Machine-learning estimates, not calculations

With ML-predicted HSE06, we obtain for a phosphorus–tantalum defect pair (P_O–Ta_Hf) in ordered Hf0.5Zr0.5O2 (space group Pc) (chemically ordered alloy) a pair binding energy for neutral pair from neutral constituents (> 0 is attractive) of 2.92 eV.
With ML-HSE06, we obtain for a silicon–silicon defect pair (Si_O–Si_Ti) in rutile TiO2 a pair binding energy for (Si_O–Si_Ti)^{••} from Si_O^{••} + Si_Ti^{×} (> 0 is attractive) of 1.21 eV.
Calculations on a zinc–oxygen defect pair (Zn_Al–O_i) in α-Al2O3 with ML-estimated HSE06 yield a pair binding energy for (Zn_Al–O_i)′′′ from Zn_Al′ + O_i′′ (> 0 is attractive) of -0.52 eV.
Calculations on vacancy-mediated phosphorus diffusion on the oxygen sublattice in polar orthorhombic HfO2 (singly positive) with ML-HSE06 yield a migration barrier of 1.75 eV.
Calculations on an aluminum–iodine defect pair (Al_In–I_O) in cubic In2O3 with ML-estimated HSE06 yield a pair binding energy for (Al_In–I_O)^{•••••} from Al_In^{•} + I_O^{•••} + h⁺ (> 0 is attractive) of 0.67 eV.
With ML-estimated HSE06, we obtain for a beryllium–iron defect pair (Be_Si–Fe_i) in beta-Si3N4 a pair binding energy for (Be_Si–Fe_i)^{•} from Be_Si′ + Fe_i^{••} (> 0 is attractive) of 3.29 eV.
Calculations on diffusion of interstitial nitrogen in zinc blende InP (singly negative) with ML-predicted HSE06 yield a migration barrier of 1.71 eV.
With ML-predicted HSE06, we obtain for a carbon–chromium defect pair (C_N–Cr_i) in wurtzite GaN (space group P63mc) (remark: shallow levels aren't counted) a trap level Et − Ev (3+/2+) of 0.19 eV.
With ML-estimated r2SCAN, we obtain for diffusion of interstitial indium in tetragonal ZrO2 (singly positive) a migration barrier of 1.43 eV.
Calculations on a calcium–phosphorus defect pair (Ca_Sn–P_Sn) in tetragonal rutile SnO2 with ML-predicted HSE06 yield a pair binding energy for (Ca_Sn–P_Sn)^{×} from Ca_Sn′ + P_Sn^{•} (> 0 is attractive) of 1.31 eV.
Calculations on a lanthanum–tin defect pair (La_Al–Sn_Al) in zinc blende AlAs with surrogate HSE06 yield a pair binding energy for neutral pair from neutral constituents (> 0 is attractive) of -0.01 eV.
With ML-predicted HSE06, we obtain for Cu migration by the interstitial mechanism in SiC (space group P63mc) (4H, charge 0) a migration barrier of 0.99 eV.
Calculations on a nickel–chlorine defect pair (Ni_Hf–Cl_i) in hafnon (HfSiO4) with ML-predicted HSE06 yield a pair binding energy for Fermi energy at the valence band edge (> 0 is attractive) of 0.95 eV.
Calculations on diffusion of interstitial tin in zinc blende GaP (doubly positive) with estimated HSE06 yield a migration barrier of 1.39 eV.
With ML-HSE06, we obtain for a calcium–fluorine defect pair (Ca_Si–F_O) in low quartz (SiO2) a pair binding energy for neutral pair from neutral constituents (> 0 is attractive) of 6.41 eV.
Calculations on diffusion of interstitial tungsten in diamond-cubic Si (doubly positive) with ML-r2SCAN yield a migration barrier of 1.81 eV.
With ML-predicted HSE06, we obtain for Al on B's site next to Zr on B's site in BN (space group F-43m) a pair binding energy for (Al_B–Zr_B)^{•} from Al_B^{×} + Zr_B^{•} (> 0 is attractive) of -0.06 eV.
With ML-estimated r2SCAN, we obtain for vacancy-mediated fluorine diffusion on the tellurium sublattice in zinc blende CdTe (singly positive) a migration barrier of 1.6 eV.
With estimated r2SCAN, we obtain for diffusion of interstitial cadmium in diamond-cubic C (net charge 0) a migration barrier of 4.49 eV.
With ML-predicted HSE06, we obtain for a carbon–tin defect pair (C_O–Sn_Ge) in rutile GeO2 a pair binding energy for (C_O–Sn_Ge)^{••••} from C_O^{••••} + Sn_Ge^{×} (> 0 is attractive) of 0.49 eV.
With estimated r2SCAN, we obtain for vacancy-mediated beryllium diffusion on the silicon sublattice in fluorite-type CoSi2 a migration barrier of 1.56 eV.
With surrogate HSE06, we obtain for a calcium–sodium defect pair (Ca_Ga–Na_Ga) in monoclinic Ga2O3 (remark: shallow levels aren't counted) a trap depth Ec − Et (0/-) of 2.98 eV.
Calculations on diffusion of interstitial rhenium in orthorhombic YF3 (doubly positive) with ML-estimated r2SCAN yield a migration barrier of 1.95 eV.